Values estimated by a neural network for real and hypothetical materials:

We ran ML-r2SCAN+rVV10 on TlRhO2(OH)2 in Pc and found that its stiffness matrix element C$_{11}$ is 180 GPa.

When orthorhombic Bi1 P2 in Pna2$_1$, No. 33 is calculated with ML-DFT-r2SCAN, the stiffness matrix element C$_{11}$ is 81 GPa.

When VGaAl4 in I41/amd is calculated with ML-DFT-r2SCAN, the stiffness matrix element C$_{11}$ is 190 GPa.

We ran ML-DFT-r2SCAN on trigonal Ba3 N4 O9 Si6 in P3, No. 143 and found that its stiffness matrix element C$_{11}$ is 206 GPa.

We ran ML-r2SCAN+rVV10 on orthorhombic Cl4 Er1 Na1 in Pbcn, No. 60 and found that its stiffness matrix element C$_{11}$ is 39 GPa.

We ran ML-DFT-r2SCAN on orthorhombic Al2 Ir1 Y1 in Cmcm, No. 63 and found that its stiffness matrix element C$_{11}$ is 170 GPa.

We ran ML-r2SCAN+rVV10 on Tl3AsS3 in R3m and found that its stiffness matrix element C$_{11}$ is 41 GPa.

We ran ML-r2SCAN+rVV10 on rhombohedral Au2 Ba2 In2 Sr1 in R$\bar{3}$m, No. 166 and found that its stiffness matrix element C$_{11}$ is 58 GPa.

When tetragonal B4 C12 La3 Y9 in P4/mmm, No. 123 is calculated with ML-DFT-r2SCAN, the stiffness matrix element C$_{11}$ is 216 GPa.

We ran ML-DFT-r2SCAN on La2RuAg in Pc and found that its stiffness matrix element C$_{11}$ is 76 GPa.

We ran ML-r2SCAN+U on monoclinic Ba1 Fe1 O3 Sr1 in Cm, No. 8 and found that its stiffness matrix element C$_{11}$ is 143 GPa.

We ran ML-DFT-r2SCAN on rhombohedral Ca1 Cu1 Pd4 Sn2 in R$\bar{3}$m, No. 166 and found that its stiffness matrix element C$_{11}$ is 171 GPa.

We ran ML-DFT-r2SCAN on rhombohedral B6 Co2 Y5 in R$\bar{3}$m, No. 166 and found that its stiffness matrix element C$_{11}$ is 277 GPa.

We ran ML-DFT-r2SCAN on tetragonal Cu1 Ge2 Mg1 Sr1 in I$\bar{4}$m2, No. 119 and found that its stiffness matrix element C$_{11}$ is 122 GPa.

When Ta3Mo2Ni4 in I4/mmm is calculated with ML-DFT-r2SCAN, the stiffness matrix element C$_{11}$ is 363 GPa.

When monoclinic F5 Ga1 Ra1 in P2$_1$, No. 4 is calculated with ML-DFT-r2SCAN, the stiffness matrix element C$_{11}$ is 87 GPa.

We ran ML-r2SCAN+U on triclinic Ca3 O25 V10 in P1, No. 1 and found that its stiffness matrix element C$_{11}$ is 162 GPa.

When tetragonal Ca2 Ir3 Nb1 Ti2 in P4/mmm, No. 123 is calculated with ML-DFT-r2SCAN, the stiffness matrix element C$_{11}$ is 195 GPa.

When monoclinic Bi2 Ni1 O6 Zr1 in P2$_1$/c, No. 14 is calculated with ML-r2SCAN+U, the stiffness matrix element C$_{11}$ is 248 GPa.

We ran ML-DFT-r2SCAN on monoclinic Ca1 O8 V2 Zr1 in C2/m, No. 12 and found that its stiffness matrix element C$_{11}$ is 105 GPa.

When tetragonal Al1 Ni1 Pd5 in P4/mmm, No. 123 is calculated with ML-DFT-r2SCAN, the stiffness matrix element C$_{11}$ is 225 GPa.

When cubic Ga1 Mn1 Ni1 Ti1 in F$\bar{4}$3m, No. 216 is calculated with ML-DFT-r2SCAN, the stiffness matrix element C$_{11}$ is 213 GPa.

When IrCO3 in R-3c is calculated with ML-r2SCAN+U, the stiffness matrix element C$_{11}$ is 355 GPa.

When rhombohedral Sb1 Sc2 Te1 in R$\bar{3}$m, No. 166 is calculated with ML-DFT-r2SCAN, the stiffness matrix element C$_{11}$ is 116 GPa.